Estimated by a model fitted to DFT

At the ML-HSE06 level, interstitial vanadium adjacent to beryllium on the lanthanum site in hexagonal lanthanum oxide shows a complex binding energy for (Be_La–vanadium_i) (q = +1) from Be_La (q = -1) + vanadium_i (q = +2) (energy released on pairing) of 1.56 eV. According to surrogate HSE06, the C_O-Nb_Hf pair in HfO2 (Pca21) (remark: shallow levels aren't counted) has a position of the -1/-2 level above the VBM of 4.83 eV.